Surrogate-model predictions

When the 1NN complex of interstitial Co with one Lu atom in place of a host Hf atom in monoclinic HfO2 is calculated with ML-estimated HSE06, the neutral-state association energy is 4.03 eV.
When a vacancy left by a missing Si atom with Re substituting for C as its nearest neighbour in 4H-SiC [P63mc] is calculated with ML-estimated HSE06 (remark: shallow levels aren't counted), the thermodynamic charge transition level (+2/+1) from the valence band is 0.59 eV.